A fitted model's guesses for possibly hypothetical materials.

Re(0001) on Ti-ended Ti3SiC2(0001) (312 MAX structure) | ML-r2SCAN+rVV10 | interfacial separation: 2.40 Å
Pb (001)/SnO$_2$ (100) (rutile type) | ML-r2SCAN+rVV10 | interfacial separation: 2.17 Å
Sn (100)/Al$_2$SiO$_5$ (001) (andalusite type) | ML-r2SCAN+rVV10 | interfacial separation: 2.26 Å
Ru(0001) on MgF2(100) (rutile structure) | ML-r2SCAN+rVV10 | interfacial separation: 2.32 Å
Rh(111) on C-ended Ti3AlC(001) (antiperovskite structure) | ML-r2SCAN+rVV10 | interfacial separation: 1.79 Å
Ir (111)/NiSi$_2$ (110) (fluorite type) | ML-r2SCAN+rVV10 | interfacial separation: 1.94 Å
Cr(110) on W-ended WC(0001) (tungsten carbide structure) | ML-r2SCAN+rVV10 | interfacial separation: 2.36 Å
Fe (110)/PbF$_2$ (111) (fluorite type) | ML-r2SCAN+rVV10 | interfacial separation: 1.85 Å
Na(110) on LiF(110) (rock salt structure) | ML-r2SCAN+rVV10 | interfacial separation: 2.40 Å
Ni(001) on TeO2(100) (paratellurite structure) | ML-r2SCAN+rVV10 | interfacial separation: 1.62 Å
Pb (001)/SrHfO$_3$ (001) (orthorhombic perovskite type) | ML-r2SCAN+rVV10 | interfacial separation: 2.38 Å
Ni (111)/TiO2-terminated BaTiO$_3$ (001) (cubic perovskite type) | ML-r2SCAN+rVV10 | interfacial separation: 1.95 Å
Ce (001)/PbF$_2$ (111) (fluorite type) | ML-r2SCAN+rVV10 | interfacial separation: 1.88 Å
W(110) on ScN(001) (rock salt structure) | ML-r2SCAN+rVV10 | interfacial separation: 2.11 Å
Al (111)/CaWO$_4$ (001) (scheelite type) | ML-r2SCAN+rVV10 | interfacial separation: 2.09 Å
W (110)/Ti-terminated Ti$_5$Si$_3$ (10−11) (Mn5Si3 type) | ML-r2SCAN+rVV10 | interfacial separation: 1.80 Å